At 300 K, Ca10Ge16(Nb2C17)3 has an ML-estimated band gap of 1.36 electronvolts.
RT ML-estimated band gap of strontium zinc selenide (Sr0.33Zn0.67Se): 2.79 electron-volts